About these data: all values are estimated by a machine-learned model of the named method and are neither calculated nor measured. Some random noise has been added.

Note that the ML-r²SCAN relaxed separation energy per unit area for K (110) bonded to MgO (110) (rock salt structure) with 11.6 atoms of Cl per square nanometre in between (remark: not checked against measurements) is about 0.12 J/m^2.
The ML-r²SCAN number for the work of separation (relaxed, with the impurity staying on whichever surface gives the lower energy) of the TiN (001)/Ru-terminated RuSi (111) (caesium chloride structure) boundary decorated with Cr impurities at 6.8e14 cm⁻² (remark: not checked against measurements) is 2.7 J/m^2.
The interfacial work of separation that ML-r2SCAN+rVV10 assigns to a film of Rh (111) on CaCO3 (10-14) (calcite structure) with 3.7 atoms/nm² of S at the interface (remark: this method failed a lab check: a work of adhesion's change between two substrates) is 0.3 J/m^2.
If ML-r2SCAN+rVV10 is used for the Mo (110)/KCl (001) (rock salt structure) interface after the addition of Cl at a coverage of 1/3 ML (remark: this method failed a lab check: a work of adhesion's change between two substrates), the resulting work of separation (relaxed, with the impurity staying on whichever surface gives the lower energy) is about 0.40 J/m^2.
The ML-r2SCAN+rVV10 prediction for the relaxed work of separation (cost per unit area of detaching the film, with the impurity on the more favourable face) of LaOBr (001) (matlockite structure) coated with Sb (0001), with 0.44 ML of Mn at the boundary (remark: this method failed a lab check: a work of adhesion's change between two substrates) is about 0.41 J/m^2.
